Machine-learning estimates, not calculations

Within ML-r2SCAN+rVV10, cubic PrPt2(111) on trigonal SrMg2Bi2(0001) (remark: this method failed a lab check: work of separation) is found to have a work of separation W_sep of 1.94 J m-2.

Fm-3m GeTe(100) on F-43m LuNiSb(100) was studied in ML-r2SCAN+rVV10, where its work of separation W_sep equals 1.88 J m-2.

orthorhombic Pt2Ge3(100) on tetragonal Nb4N5(100) was studied in ML-r2SCAN+rVV10, where its work of separation W_sep equals 2.06 J m-2.

Within ML-r2SCAN+rVV10, tetragonal AlGaAs2(001) [zincblende (100)] on tetragonal ZnIn2Se4(100) is found to have a work of separation W_sep of 0.66 J m-2.

Within ML-r2SCAN+rVV10, TiSi2(001) [Fddd] on cubic YH2(111) is found to have a work of separation W_sep of 2.15 J m-2.

Within ML-r2SCAN+rVV10, P63/mmc NiSb(10-11) on Pm-3m TiTc(111) is found to have a work of separation W_sep of 3.79 J m-2.

Within ML-r2SCAN+rVV10, cubic NiSi2(111) on cubic HfIr3(100) is found to have a work of separation W_sep of 4.83 J m-2.

tetragonal SrHCl(001) on cubic CaTe(100) was studied in ML-r2SCAN+rVV10, where its work of separation W_sep equals 0.2 J m-2.

tetragonal CoGa3(111) on hexagonal NbGe2(0001) was studied in ML-r2SCAN+rVV10, where its work of separation W_sep equals 2.43 J m-2.

the interface between Ag(001) and C(111) (diamond structure) was studied in ML-r2SCAN+rVV10 (remark: this method failed its lab check), where its work of separation W_sep equals 0.94 J m-2.

P41212 TeO2(110) on R-3m SmSI(0001) was studied in ML-r2SCAN+rVV10, where its work of separation W_sep equals 0.2 J m-2.

the interface between Bi(0001) and WSi2(110) (molybdenum disilicide structure) was studied in ML-r2SCAN+rVV10 (remark: this method has passed no lab check, and failed one on pairs that react), where its work of separation W_sep equals 1.2 J m-2.

cubic Nb(110) on trigonal SrSb2O6(10-12) was studied in ML-r2SCAN+rVV10 (remark: this method failed a lab check: work of separation), where its work of separation W_sep equals 3.44 J m-2.

the interface between AgMg(110) and W2C(101) (ζ-Fe2N structure) was studied in ML-r2SCAN+rVV10 (remark: this method has passed no lab check, and failed one on pairs that react), where its work of separation W_sep equals 2.59 J m-2.

Pm-3m LaSn3(100) on Fd-3m ScNi2(110) was studied in ML-r2SCAN+rVV10, where its work of separation W_sep equals 2.94 J m-2.

cubic TbHg(100) on tetragonal In(001) was studied in ML-r2SCAN+rVV10, where its work of separation W_sep equals 2.25 J m-2.

Within ML-r2SCAN+rVV10, monoclinic TaSb2(001) on monoclinic Ta2Se3(10-1) is found to have a work of separation W_sep of 1.16 J m-2.

Within ML-r2SCAN+rVV10, hexagonal CrSb(0001) on monoclinic HfZrO4(001) [ferroelectric hafnia (100)] (remark: this method failed a lab check: work of separation) is found to have a work of separation W_sep of 1.28 J m-2.

Pm-3m TmIn3(100) on P213 FeSi(110) was studied in ML-r2SCAN+rVV10 (remark: this method failed a lab check: work of separation), where its work of separation W_sep equals 2.62 J m-2.

Within ML-r2SCAN+rVV10, cubic Ca(100) on tetragonal Ta2Si(211) is found to have a work of separation W_sep of 2.17 J m-2.

Within ML-r2SCAN+rVV10, cubic NbRh3(111) on hexagonal LaGa2(0001) is found to have a work of separation W_sep of 3.76 J m-2.

tetragonal Pt2Si(101) on rhombohedral Ni3S2(10-11) was studied in ML-r2SCAN+rVV10, where its work of separation W_sep equals 1.74 J m-2.

Within ML-r2SCAN+rVV10, cubic Al(100) on cubic LaH2(110) is found to have a work of separation W_sep of 1.3 J m-2.

Within ML-r2SCAN+rVV10, cubic TaC(100) on monoclinic TaTe2(20-1) is found to have a work of separation W_sep of 0.99 J m-2.